# Machine-learning estimates for possibly hypothetical materials (not calculations)

Within ML-r²SCAN+rVV10, MgPd2Sb4 (Cmcm, no. 63) is found to have a product of resistivity and mean free path of 22.9 ×10⁻¹⁶ Ω m². La2Zr2AlCuPd2 (P4mm, no. 99) was studied in ML-r²SCAN, where its product of resistivity and mean free path equals 18.6 ×10⁻¹⁶ Ω m². Within ML-r²SCAN, Mg2Pd2Ga (R-3m, no. 166) is found to have a product of resistivity and mean free path of 10.4 ×10⁻¹⁶ Ω m². Within ML-r²SCAN, NbZnGaCo3Ni (P1, no. 1) is found to have a product of resistivity and mean free path of 31.4 ×10⁻¹⁶ Ω m². Within ML-r²SCAN, Pd6BiTe (P4/mmm, no. 123) is found to have a product of resistivity and mean free path of 12.1 ×10⁻¹⁶ Ω m². ZrCoNiAl (F-43m) was studied in ML-r²SCAN, where its product of resistivity and mean free path equals 29.1 ×10⁻¹⁶ Ω m². Within ML-r²SCAN, Zr6P2N (C2/m, no. 12) is found to have a product of resistivity and mean free path of 20.4 ×10⁻¹⁶ Ω m². BaPd4Ga (F-43m, no. 216) was studied in ML-r²SCAN, where its product of resistivity and mean free path equals 22.8 ×10⁻¹⁶ Ω m². LuPtTe (P63mc, no. 186) was studied in ML-r²SCAN, where its product of resistivity and mean free path equals 46.8 ×10⁻¹⁶ Ω m². Within ML-r²SCAN, Ca2YPt4Ga3 (P-4m2) is found to have a product of resistivity and mean free path of 20.6 ×10⁻¹⁶ Ω m². Within ML-r²SCAN, Sr2SmGa (P4/mmm, no. 123) is found to have a product of resistivity and mean free path of 27.3 ×10⁻¹⁶ Ω m². Within ML-r²SCAN, Ba2Ag2Ni (C2/m, no. 12) is found to have a product of resistivity and mean free path of 29.1 ×10⁻¹⁶ Ω m². Within ML-r²SCAN, Sc5Ga2Al (P-1, no. 2) is found to have a product of resistivity and mean free path of 34.4 ×10⁻¹⁶ Ω m². Within ML-r²SCAN, ScLaPt4 (F-43m, no. 216) is found to have a product of resistivity and mean free path of 22.5 ×10⁻¹⁶ Ω m². Within ML-r²SCAN, Cu3YNi2 (C2/m, no. 12) is found to have a product of resistivity and mean free path of 15.2 ×10⁻¹⁶ Ω m². Zr2RhAl (P4/mmm, no. 123) was studied in ML-r²SCAN, where its product of resistivity and mean free path equals 13.5 ×10⁻¹⁶ Ω m².